Source of all values: a machine-learned model estimating the named method's output, not calculations or measurements. Some random noise has been added.

Note that the estimated HSE incremental binding energy (separate cluster and interstitial minus the combined complex, all neutral) for the complex formed when an interstitial Ag atom joins a vacancy with three Al on neighbouring lattice sites in diamond cubic Si (Fd-3m, No. 227) is 3.5 eV.
In this work, the complex binding energy for neutral defects (positive if bound) for the hafnium–copper complex (Hf_i–Cu_Si) in zinc-blende Si0.5Ge0.5 (ordered arrangement of the alloy atoms) at the estimated HSE level is 2.69 eV.
The table lists the estimated HSE interstitial detachment energy (cost of moving the added interstitial far from the cluster, all species neutral) for interstitial Li trapped by a monovacancy with three Ge substituted in its first shell in Si-I as 1.6 eV.
Here the complex binding energy (neutral defects, positive if bound) for the vacancy–Fe complex (V_Si–Fe_Ge) in zinc-blende Si₀.₅Ge₀.₅ (F4̄3m, chemically ordered alloy) is given by estimated HSE as about 1.8 eV.
The entry for a nearest-neighbor Cu(Ge)–Y(Ge) pair in zinc-blende Si0.5Ge0.5 (chemically ordered alloy) records the estimated HSE association energy for neutral defects (energy cost of separating the pair) as 1.5 eV.
For the attachment energy (one extra neutral interstitial joining a neutral cluster, positive if bound) of the defect in diamond cubic Si (Fd-3m) made by adding a single C interstitial to a dopant-vacancy complex of composition In4V, estimated HSE yields 1.7 eV.
In the estimated HSE description of Sn on Ge's site next to interstitial Cu in diamond-cubic Ge (Fd-3m), the binding energy (positive if they attract) (between neutral defects) is about 0.1 eV.
In this work, the total binding energy (energy released on assembling the neutral cluster from isolated neutral defects) for the vacancy-dopant cluster InBeV in diamond-cubic germanium (Fd-3m, no. 227) at the estimated HSE level is 1.50 eV.
At the estimated HSE level, the association energy for neutral pair from neutral constituents (isolated defects minus complex) for W on Si's site next to interstitial Zn in diamond cubic Si (Fd-3m) is 2.0 eV.
Estimated HSE predicts the binding energy (positive if they attract) (between neutral defects) for the silver interstitial adjacent to a substitutional antimony impurity in silicon-I to be about 0.15 eV.
Applied to a single Pd interstitial attached to the ZnV complex in diamond-cubic Ge (Fd-3m) (remark: all defects neutral), estimated HSE gives the incremental interstitial binding energy as 3.1 eV.
Applied to the Pd_Ge-Alᵢ complex in Ge, estimated HSE gives the binding energy Eb for neutral defects (positive means attraction) as about 3.0 eV.
The estimated HSE result for the binding energy (positive if they attract) (between neutral defects) of Sn_Ge–Sr_Ge in Ge is 0.2 eV.
Within estimated HSE, the trap binding energy (last interstitial only, all species neutral, positive if trapped) for W at an interstitial site bound to the Sn4V complex in Si comes to 2.2 eV.
In this work, the binding energy of the added interstitial for the defect in Ge made by adding interstitial Fe to a single AlV defect (remark: all defects neutral) at the estimated HSE level is 3.0 eV.
This section concerns O on Ge's site next to P on Si's site in zinc-blende SiGe (F-43m, an ordered alloy), whose binding energy (positive if they attract) (between neutral defects) in estimated HSE is 1.24 eV.
